- InGaP2(001) contacted by La3Sn7: ML-DFT (r2SCAN) areal energy density of the interface -0.13 J m-2
- InP(100) contacted by Ta2Co: ML-DFT (r2SCAN) areal energy density of the interface 0.18 J m-2
- Si(110) contacted by Ni3Sb: ML-DFT (r2SCAN) areal energy density of the interface -0.32 J m-2
- SiGe(100) contacted by HfOs: ML-DFT (r2SCAN) areal energy density of the interface 1.09 J m-2
- In2AsP(110) contacted by PdGa5: ML-DFT (r2SCAN) areal energy density of the interface 0.41 J m-2
- VIr3 on Si(110): ML-DFT (r2SCAN) areal energy density of the interface -0.18 J m-2
- CdSe(10-10) contacted by CaAl2: ML-DFT (r2SCAN) areal energy density of the interface -0.97 J m-2
- CdZnTe2(001) contacted by V3B2: ML-DFT (r2SCAN) areal energy density of the interface 1.74 J m-2
- TiAl3 on CdS(0001): ML-DFT (r2SCAN) areal energy density of the interface 0.27 J m-2
- Mo2B on ZnSe(001): ML-DFT (r2SCAN) areal energy density of the interface 1.71 J m-2
- 3C-SiC(110) contacted by PdTe: ML-DFT (r2SCAN) areal energy density of the interface 1.79 J m-2
- BeTe(110) contacted by Ti2Pd3: ML-DFT (r2SCAN) areal energy density of the interface 0.54 J m-2
- ScAs on Ga2AsP(110): ML-DFT (r2SCAN) areal energy density of the interface 0.84 J m-2
- H-terminated diamond(100) contacted by Zr3In: ML-DFT (r2SCAN) areal energy density of the interface 1.58 J m-2
- Ge(110) contacted by PtSb: ML-DFT (r2SCAN) areal energy density of the interface 0.36 J m-2
- diamond(100) contacted by Ti3SiC2: ML-DFT (r2SCAN) areal energy density of the interface 1.22 J m-2
- Si(110) contacted by RuO2: ML-DFT (r2SCAN) areal energy density of the interface -5.70 J m-2
- InAlAs2(001) contacted by Ti3SiC2: ML-DFT (r2SCAN) areal energy density of the interface -0.71 J m-2
- 4H-SiC(000-1) contacted by Co: ML-DFT (r2SCAN) areal energy density of the interface 2.48 J m-2
- Ga2AsP(110) contacted by YIr: ML-DFT (r2SCAN) areal energy density of the interface -0.25 J m-2
- InGaP2(001) contacted by ZrPt3: ML-DFT (r2SCAN) areal energy density of the interface 0.79 J m-2
- AlN(000-1) contacted by Hf5Si3: ML-DFT (r2SCAN) areal energy density of the interface 2.18 J m-2
- ZrMo2 on CdTe(001): ML-DFT (r2SCAN) areal energy density of the interface 0.57 J m-2
- AlGaN2(10-10) contacted by La3Se4: ML-DFT (r2SCAN) areal energy density of the interface 1.19 J m-2
- ZnS(110) contacted by Sc5Si3: ML-DFT (r2SCAN) areal energy density of the interface -1.05 J m-2
- BeTe(110) contacted by Ag: ML-DFT (r2SCAN) areal energy density of the interface 0.78 J m-2
- TaIr3 on AlP(001): ML-DFT (r2SCAN) areal energy density of the interface 1.15 J m-2
- Au3Cu on CdSe(0001): ML-DFT (r2SCAN) areal energy density of the interface 0.60 J m-2
- CdSe(10-10) contacted by NbSn2: ML-DFT (r2SCAN) areal energy density of the interface 0.66 J m-2
- H-terminated diamond(110) contacted by TaB2: ML-DFT (r2SCAN) areal energy density of the interface 1.31 J m-2
- Sc2Sb on ZnSe(001): ML-DFT (r2SCAN) areal energy density of the interface -1.04 J m-2
- Hf5Si3 on Si(111), with segregated In: ML-DFT (r2SCAN) areal energy density of the interface 1.06 J m-2